Approximate values from a learned model for materials that may not exist

K2TlTeS (P21/m) / ML-r²SCAN+rVV10 / ε″ (interband, 1.5 eV) 1.35
Cs2UI5Ba (Cm, no. 8) / ML-r²SCAN+U / effective hole mass for density of states calculations 7.9 m₀
TlF2 (Pbca, no. 61), (010)-oriented surface / ML-r2SCAN / estimated band gap at the surface 2.17 eV
As2S3 (diarsenic trisulfide) (Cmcm, no. 63) / ML-r²SCAN+rVV10 shifted to the HSE06 gap / ideal solar cell efficiency for a 0.5 μm thick absorber with direct absorption only 9.1 %
ZnHf3O2 (C2/m) / ML-r²SCAN+rVV10 / density 12.2 g/cm^3
VSi (P213) / ML-r2SCAN / real permittivity ε′ at 633 nm 3.0
CaPdN2O6 (R-3, no. 148), 300 K / ML-r2SCAN / lattice part of the thermal conductivity along c 3.09 W/(m·K)
cubic SnTe (100)/cubic HfN (100) stack / ML-r²SCAN+rVV10 / d_min (film–substrate) 2.93 Å
Ga9Cu2Y3 (Immm, no. 71) / ML-r2SCAN / T_D 353 K
Sr2PtO3 (Immm) / ML-r²SCAN shifted to the HSE06 gap / photon energy hν at the 10 per micron onset of direct absorption 4.00 eV
HgAg2SrF6 (Cmmm, no. 65) / ML-r2SCAN / cell volume per atom 16.3 A^3/atom
CrAgGeS3 (Cmcm, no. 63) / ML-r2SCAN / hole eff. mass (c direction) 1.33 m₀
Cu5Ho4Sb8 (P4mm, no. 99) / ML-r2SCAN / mean ε2 over 800–2500 nm (interband only, no Drude term) 22.6
CaNaBiSe3 (P21/m) / ML-r²SCAN+rVV10 shifted to the HSE06 gap / birefringence at a wavelength of 589 nm 0.38
Pd8B2As (C2/m, no. 12) / ML-r2SCAN / DOS at E_F with SOC 0.356 per eV per atom
CrSeO4F (C2/c, no. 15), 300 K / ML-r²SCAN+U / median heat-carrier lifetime 7.4 ps
fcc Ag (100)/HoSr (100) (Pm-3m) stack / ML-r²SCAN+rVV10 / d_min (film–substrate) 2.92 Å
Y3Sb2Se (Immm, no. 71) / ML-r²SCAN+rVV10 / real permittivity ε′ at 633 nm 9.0
Al3ZrBa (Cmcm, no. 63) / ML-r2SCAN / ε″ (interband, 0.75 eV) 26.8
Li2Mo(O2)4 (P21/c) / ML-r2SCAN / electronic band gap at the r2SCAN level without SOC 2.06 eV
C19H16Sn (Cc, no. 9) / ML-r2SCAN / electronic band gap at the r2SCAN level without SOC 3.92 eV
NdGaO3 (Pnma) / ML-r2SCAN / mean phonon frequency 330 cm-1
Ge4H10N16O8 (P-1, no. 2) / ML-r²SCAN+rVV10 / conduction-band density-of-states effective mass 6.5 m₀
Rb2SbBr3F2 (P-1, no. 2) / ML-HSE06 / estimated E_g (with SOC) 3.87 eV